Calculated results with some random noise added

| compound | symmetry | system | method | remark | result |
|---|---|---|---|---|---|
| hexagonal La2O3 | - | interstitial H atom paired with Hf occupying one La site at nearest-neighbour distance | approximate HSE06 | a level of Hf_La–H_i(-1) may be missing; a level of Hf_La–H_i(-2) may be missing | ε(-1/-2) above the valence band maximum 5.01 eV |
| α-Al2O3 | - | N-on-O substitution as a nearest neighbour of F substituting for O | approximate HSE06 | - | binding energy (positive if they attract) (F_O(+1) + N_O(0) → F_O–N_O(+1)) 0.09 eV |
| CaF2 | Fm-3m | +2 state of mobile interstitial Be, fluorite-type | approximate r2SCAN | - | energy barrier for diffusion (excluding formation) (in all three dimensions) 1.39 eV |
| MoS2 | P63/mmc | migration of interstitial Be, bulk 2H, charge +2 | approximate r2SCAN | - | activation energy for migration (within the (0 0 1) plane) 1.19 eV |
| monoclinic HfO2 | P21/c | nearest-neighbour pair of Y occupying one Hf site and one H atom in an interstitial position | approximate HSE06 | - | 0/-2 level relative to the VBM 4.55 eV |
| wurtzite GaN | P63mc | single C atom replacing N immediately neighbouring one Ge atom in place of a host Ga atom | approximate HSE06 | - | fixed-charge binding energy for C_N(0) + Ge_Ga(+1) → C_N–Ge_Ga(+1) 0.31 eV |
| 4H-SiC | - | S_C-S_C complex | approximate HSE06 | S_C–S_C(+4) may not be converged | transition level for +4/+3 relative to the VBM 1.64 eV |
| ZnS | - | Sc on the Zn site paired with a Zn vacancy in charge state -1, zinc-blende | approximate HSE06 | - | hopping barrier for long-range diffusion (in all three dimensions) 1.16 eV |